A fitted model's guesses for materials that may not exist:

Compound & Symmetry & System & Theory & Remark & Result \\
\hline
tin monosulfide (SnS) & Cmcm, No. 63 & - & ML-r²SCAN & - & electronic contribution to the dielectric constant from r2SCAN 15.0 \\
Se$_{4}$V$_{2}$Zr & C2/m, No. 12 & - & ML-vdW-DF3-opt2 & - & predicted band gap E$_{g}$ 0.00 eV \\
amorphous Si$_{0.82}$Mg$_{0.18}$O$_{x}$ & - & - & an ML model of a learned potential & - & ρ 2.28 g/cm^3 \\
Al(100) [Fm$\bar{3}$m]/NiAs(10$\bar{1}$0) [P6$_{3}$/mmc] interface, fit 2 & - & - & ML-r2SCAN+rVV10 & this method failed a lab check & work per unit area to separate the interface into two free surfaces 1.75 J/m2 \\
junction between GaAs$_{1-x}$Sb$_{x}$ (x = 0.5) and GaAs$_{1-x}$Sb$_{x}$ (x = 0.3125) on a (110) GaAs substrate & - & - & ML-HSE06 with spin–orbit coupling & this method failed a lab check & band offset VBM(GaAs$_{0.5}$Sb$_{0.5}$) − VBM(GaAs$_{0.6875}$Sb$_{0.3125}$) 0.16 eV \\
(0 1 0) GeN$_{4}$Si$_{2}$ surface & Cc, No. 9 & from the bulk band edges & ML-HSE & - & valence band maximum below the vacuum level 7.11 eV \\
(1 0 2) AlSc$_{5}$Zn$_{2}$ surface & I4/mcm, No. 140 & - & ML-r2SCAN+rVV10 & - & surface formation energy 1.56 J/m2 \\
Mn3Si on amorphous ZrO2 & - & - & ML-r²SCAN & a learned potential made the glass & work of separation with slabs frozen at the interface geometry 2.20 J/m2 \\
AlSiY & P$\bar{6}$m2, No. 187 & - & ML-r²SCAN & - & ρ(300 K) 23.4 uOhm cm \\
La$_{3}$Zn$_{2}$ & P4/mbm, No. 127 & - & ML-r²SCAN & - & shear modulus of elasticity 14.2 GPa \\
(0 1 5) CuRh$_{4}$Zr$_{3}$ surface & Pmmm, No. 47 & - & ML-r²SCAN & - & electron work function 4.07 eV \\
Y2Pt3Zn & P63/mmc & Y migration by the interstitial mechanism, path: the easiest & ML-r2SCAN on a learned potential's paths & - & migration barrier E$_{m}$ 0.97 eV \\
Bi$_{2}$S$_{5}$Tl$_{4}$ & Pnma, No. 62 & neutral S vacancy, S-rich regime & ML-r2SCAN+rVV10 & - & E$_{form}$ 1.78 eV \\
Mg2Er on AlGaN2(000-1) & - & - & ML-r2SCAN with HSE06 band edges & this method failed a lab check; 4f levels left out & Schottky barrier to the conduction band 1.53 eV \\
Hf2ZrS & Cc & (021) surface & ML-r²SCAN & - & N adsorption energy (r2SCAN) -3.51 eV \\
Ge$_{2}$SiSr$_{2}$ & P4/mbm, No. 127 & - & ML-r²SCAN & - & plasma energy ħω_p 3.29 eV \\
amorphous Te$_{0.51}$Ga$_{0.26}$Sb$_{0.14}$Se$_{0.09}$ & - & - & ML-HSE & a learned potential made the glass & predicted band gap excluding tail states 1.62 eV \\
amorphous Sn₀.₆₁Ti₀.₂₅P₀.₁₄Ox & - & - & ML-r²SCAN & a learned potential made the glass & static dielectric constant 14.5 \\
NiAl(110) on Y2Si2O7(110) (thortveitite structure) & - & - & ML-r2SCAN+rVV10 & this method failed a lab check & reversible work per unit area to separate the interface into two free surfaces 0.96 J/m2 \\
Sc3Si5 on CdTe(110) & - & - & ML-r2SCAN with HSE06 band edges & this method failed a lab check & Schottky barrier to the conduction band 0.07 eV \\
P$_{18}$ScTa$_{18}$Tb$_{2}$ & P6/mmm, No. 191 & - & ML-GGA-PBEsol & - & ρ(300 K) 58 uOhm cm \\
SrSe & Pm-3m & (110) surface, from the bulk band edges & ML-HSE & - & valence band maximum below the vacuum level 4.29 eV \\
Al$_{2}$Ca$_{2}$In$_{4}$LiN$_{3}$ & P4$_{2}$/mmc, No. 131 & - & ML-r²SCAN & - & predicted band gap E$_{g}$ 0.00 eV \\
amorphous Al$_{0.5}$B$_{0.44}$Si$_{0.06}$O$_{1.53}$ & - & - & ML-r2SCAN with HSE06's shift & a learned potential made the glass; this method failed a lab check & predicted E$_{Tauc}$ 6.67 eV \\